Estimates, from a fitted model

# ML-estimated volume resistivity [microhm-centimetres]; ML-estimated formation energy [eV/at.]; ML-estimated melting point [K]; ML-estimated volume per atom [Å³]; ML-estimated bulk modulus [GPa]
Au₁₅Ni is 5.4 0.04 1222 16.6 173
Cr₀.₀₂₄Fe₀.₀₁₆PdTe₂ is 51 -0.31 1029 24 62
Ce₂.₉₂Sr₀.₀₈InC₀.₉₃₄N₀.₀₂₅ is 187 -0.52 1466 27 56
Al2F is 34.8 -1.58 1040 14.4 74
Ti2InB is 31.0 -0.52 1740 15.4 123
Ce₀.₈₃La₀.₁₇Ru₂Si₂ is 56 -0.86 2008 17.3 123
Sn₆Al₆Mg is 41.8 -0.04 706 24 56
Bi₆Dy₃Sb is 77 -0.65 1183 29 58